A fitted model's guesses (not simulated directly):

Mo4OsAuN2 in P-3m1 / ML-DFT-r2SCAN / bulk modulus B: 293 GPa
Ca5Si2N6 in C2/m, #12, P-on-Si substitution, optimal growth conditions for forming the defect / ML-r2SCAN with HSE06 band edges (remark: further charges may be stable) / energy of defect formation with the Fermi level at the gap centre: 0.29 eV
amorphous Al89Ta6Mo5 oxide / ML-r2SCAN+rVV10 (remark: a learned potential made the glass) / mass density (ρ): 3.84 g/cm3
NiMn5LuP2C3 in Pm-3m, #221, neutral vacant C site, C-rich growth conditions / ML-DFT-r2SCAN / defect formation energy: 0.01 eV
Cu2Ni2Ba3Sb4 in P-3m1, #164 / ML-DFT-HSE06 / predicted band gap: 0.00 eV
AlBiGe6O16 in Pmmn, #59 / ML-DFT-r2SCAN (remark: without LO-TO splitting) / highest Γ-point phonon frequency: 849 1/cm
MnTa2F12 in P-1 / ML-r2SCAN+U / bulk modulus B: 16.2 GPa
AgNa2Sb in P2_1/m, #11 / ML-r2SCAN+rVV10 / hole effective mass: 0.57 m₀